Calculated results with some random noise added

zinc-blende gallium monoarsenide in F-43m, Zn_Ga–Vac_As complex / approximate hybrid DFT (HSE06) (remark: v_As can rearrange into a lower defect) / binding energy (positive if they attract) (Zn_Ga(-1) + v_As(+1) → Zn_Ga–v_As(0)) 1.09 eV
Al2O3 in C2/m, Ru migration by the interstitial mechanism, θ-phase, charge +1, unpaired electrons: 1 / approximate hybrid DFT (HSE06) / migration barrier (along [0 1 0]) 0.54 eV
columbium in Im-3m, vacancy-assisted diffusion of substitutional manganese on niobium sites, bcc / approximate DFT (r2SCAN) / migration barrier (in all three dimensions) 0.92 eV
hexagonal lanthanum sesquioxide in P-3m1, Si_La center / approximate hybrid DFT (HSE06) / transition level above valence band (+1/-1) 4.85 eV
β-trisilicon tetranitride, P_Si–Si_N complex / approximate hybrid DFT (HSE06) (remark: P_Si–Si_N(0) can rearrange into a lower defect; P_Si–Si_N(-1) can rearrange into a lower defect; P_Si–Si_N can rearrange into a lower defect) / transition level above valence band (0/-1) 2.75 eV
c-diindium trioxide, F_O–Mg_In complex / approximate hybrid DFT (HSE06) / binding energy (positive if they attract) (Fermi level at mid-gap) 0.65 eV
zinc-blende CdTe in F-43m, Ag on Cd's site next to a vacancy of Cd / approximate hybrid DFT (HSE06) (remark: Ag_Cd–v_Cd can rearrange into a lower defect) / binding energy (positive if they attract) (Ag_Cd(0) + v_Cd(0) → Ag_Cd–v_Cd(0)) 0.39 eV
rutile germanium(IV) oxide in P42/mnm, As_Ge–N_O complex / approximate hybrid DFT (HSE06) / binding energy (positive if they attract) (between neutral defects) 2.21 eV
zinc monoxide in P63mc, interstitial gold diffusion, wurtzite, 1+ charge state / approximate DFT (r2SCAN) / migration barrier (in all three dimensions) 0.92 eV
monoclinic zirconium(IV) oxide, Vac_O–Vac_O complex / approximate hybrid DFT (HSE06) / binding energy (positive if they attract) (v_O(-1) + v_O(-1) → v_O–v_O(-2)) 0.2 eV
wurtzite AlN in P63mc, Ca on Al's site next to Zn on Al's site / approximate hybrid DFT (HSE06) / transition level above valence band (+1/0) 0.68 eV
InGaAs2 in P-4m2, interstitial hafnium diffusion, ordered zinc-blende, 2+ charge state / approximate DFT (r2SCAN) / migration barrier (within the (0 0 1) plane) 1.04 eV
zinc-blende GaSb in F-43m, vacancy of Ga next to interstitial H / approximate hybrid DFT (HSE06) / binding energy (positive if they attract) (v_Ga(-3) + H_i(+1) → v_Ga–H_i(-2)) 1.52 eV
carbon in Fd-3m, Be_C–Mg_C complex / approximate hybrid DFT (HSE06) / binding energy (positive if they attract) (Be_C(-1) + Mg_C(-1) → Be_C–Mg_C(-2)) 4.12 eV
anatase (titanium(IV) oxide), Mg_Ti–Nb_Ti complex / approximate hybrid DFT (HSE06) (remark: the host may rearrange around Mg_Ti–Nb_Ti(+2); the host may rearrange around Mg_Ti–Nb_Ti(+1)) / transition level below conduction band (+2/+1) 2.34 eV
SiC in P63mc, Ru migration by the interstitial mechanism, 4H, charge +2 / approximate DFT (r2SCAN) / migration barrier (within the (0 0 1) plane) 3.68 eV